Predictions of a model fitted to DFT for materials that may not exist

Calculations on Rb2AuVO4 (space group Pmn21) with ML-HSE06 yield an estimated bandgap of 3.9 eV.
Calculations on a vacant Pd site (Va_Pd) in ZrPdO₄ (space group R3m) with ML-HSE06 (remark: further charges may be stable) yield a trap level E_t − E_v (+1/0) of 1.0 eV.
Calculations on Cu₃SiNi₃Ge₃Au (space group Immm) with ML-r²SCAN yield an estimated bandgap of 0.0 eV.
With ML-r²SCAN+rVV10 with HSE06 band edges, we obtain for the CoAl (110)/HfGeO₄ (001) interface a Schottky barrier height for electrons of 1.9 eV.
Calculations on an Al-for-Zr substitution (Al_Zr) in ZrCuNaS₃ (space group Cmcm) with ML-r²SCAN with HSE06 band edges (remark: further charges may be stable) yield a trap level E_t − E_v (0/-1) of 0.1 eV.
Calculations on a hexagonal TaB₂ (0001) contact to tetragonal Ga₂AsP (001) [zincblende (100)] with ML-r²SCAN+rVV10 with HSE06 band edges (remark: this method failed a lab check) yield a Schottky barrier height for electrons of 1.0 eV.
Calculations on B–Al–O–N glass (22.2 at.% B, 21.4 at.% Al, 38.3 at.% O and 18 at.% N) with ML-r²SCAN (remark: a learned potential made the glass) yield an ε_s of 6.8.
With ML-r²SCAN+rVV10, we obtain for the dilute limit of Mn doping in bismuth (space group R3̄m) a solution energy referenced to the solute's elemental chemical potential of 1.0 eV.